Q: What does ML-r²SCAN with hybrid band edges give for a-Nb$_{0.9}$Tm$_{0.1}$O$_{2.4}$/GaN (remark: a learned potential made the glass; this method failed a lab check; 4f levels left out)?
A: The conduction-band edge of Nb$_{0.9}$Tm$_{0.1}$O$_{2.4}$ above that of GaN is 0.8 eV.

Task: estimate the ML model of a dielectric-dependent hybrid + SOC result for PbZrO3/Ba0.5Pb0.5SnO3 on SrSnO3(001) (remark: this method failed a lab check).
Answer: valence-band edge of PbZrO$_{3}$ above that of Ba$_{0.5}$Pb$_{0.5}$SnO$_{3}$ 0.9 eV

Task: estimate the ML-r²SCAN+rVV10 result for potassium indium chloride (KIn$_{3}$Cl$_{8}$) [P-3m1].
Answer: hole eff. mass 6 mₑ

Q: What does ML-DFT (r2SCAN) give for potassium holmium silver selenide (KHo$_{2}$AgSe$_{4}$) [Cmcm]?
A: The κ$_{L}$ (avg., isotopically pure, 300 K, r2SCAN-BTE) is 1.4 W m⁻¹ K⁻¹.

Q: What does ML-r²SCAN+rVV10 give for amorphous S$_{0.47}$Sb$_{0.21}$Ge$_{0.18}$P$_{0.14}$ (remark: a learned potential made the glass)?
A: The formation energy is -0.1 eV/atom.

Q: What does ML-r²SCAN+U on a learned potential's paths give for La vacancy diffusion in CuFeLaO$_{6}$ [P1] (ion charge: 2, path: the easiest)?
A: The barrier height for migration is 2.0 eV.

Task: estimate the ML-r²SCAN+rVV10 result for RaUTe4 [C2/m].
Answer: plasma frequency 2.1 eV

Q: What does ML-r²SCAN+rVV10 give for cesium protactinium sulfide (Cs$_{5}$PaS$_{5}$) [Cm] (remark: without LO-TO splitting)?
A: The highest optical phonon frequency at Γ is 316 cm-1.

Q: What does ML-HSE06 + SOC give for the In$_{0.375}$Al$_{0.125}$Ga$_{0.5}$P–Ga$_{0.3125}$Al$_{0.6875}$As heterointerface on a (001) GaP substrate (remark: this method failed a lab check)?
A: The valence-band edge of In$_{0.375}$Al$_{0.125}$Ga$_{0.5}$P above that of Al$_{0.6875}$Ga$_{0.3125}$As is -0.2 eV.

Task: estimate the ML-r²SCAN+rVV10 result for the (31-1) facet of barium calcium selenide (BaCa$_{4}$Se$_{5}$) [P2/m].
Answer: ionization energy 4.7 eV

Q: What does ML-DFT (r2SCAN) give for nickel gallium phosphide (Ni$_{29}$Ga$_{5}$P$_{5}$) [P4mm]?
A: The predicted band-gap energy is 0.0 eV.

Q: What does ML-hybrid DFT (HSE06) give for the (012) surface of LaAlO3 [Pnma] (from the bulk band edges)?
A: The ionization energy is 7.4 eV.

Task: estimate the ML-r²SCAN+rVV10 result for the cubic ZnSe(110)/zircon-type HfSiO$_{4}$(100) interface (remark: this method failed a lab check).
Answer: work of separation W$_{sep}$ 0.7 J m⁻²

Task: estimate the ML-r²SCAN+rVV10 result for Pt$_{3}$Sn(111)/Y$_{2}$SiO$_{5}$(−111) (X2 oxyorthosilicate structure) (remark: this method failed a lab check).
Answer: work of separation W$_{sep}$ 1.1 J m⁻²

Task: estimate the ML-r²SCAN+rVV10 with HSE06 band edges result for the rhombohedral Bi$_{2}$Se$_{3}$(0001)/cubic CdSe(110) heterointerface.
Answer: valence-band edge of Bi$_{2}$Se$_{3}$ above that of CdSe 0.1 eV

Q: What does ML-r²SCAN+rVV10 give for erbium iron boride (ErFeB) [P4/nmm]?
A: The shear modulus is 54 GPa.